A fitted model's guesses for real and hypothetical materials:

Crystal & Space group & Method & Result \\
\hline
tetragonal Ru$_{4}$Ge$_{3}$SiO$_{16}$ & P$\bar{4}$2m & ML-HSE06 hybrid DFT & formation energy -1.48 eV atom⁻¹ \\
LaC$_{2}$ on top of Ge(110) & - & ML-r2SCAN meta-GGA & energy per unit interface area -0.19 J m-2 \\